Estimated by a model fitted to DFT

crystal & functional & remark & W$_{sep}$ [J/m^2] \\
\hline
film of MnAl(001) [P4/mmm] on Li$_{3}$NbO$_{4}$(100) [I$\bar{4}$3m] & estimated r²SCAN+rVV10 & this method failed a lab check: work of separation & 1.3 \\
film of Zr$_{5}$Te$_{4}$(110) [I4/m] on NdSe$_{2}$(100) [P2$_{1}$/c] & estimated r²SCAN+rVV10 & this method failed a lab check: work of separation & 0.7 \\